Surrogate-model predictions

When the nearest-neighbour pair of one F atom in place of a host O atom and Ca substituting for Ga in crystalline InGaZnO4, with Ga and Zn ordered in rows is calculated with ML-predicted HSE06, the reaction energy gain for Ca_Ga(-1) + F_O(+1) → Ca_Ga–F_O(0) is 0.78 eV. We ran ML-estimated HSE06 on the Ge-on-Al substitution in the first coordination shell of Be on the Al sublattice in α-Al2O3 (R-3c) and found that its defect-pair binding energy for Be_Al(-1) + Ge_Al(-3) → Be_Al–Ge_Al(-4) is -0.85 eV.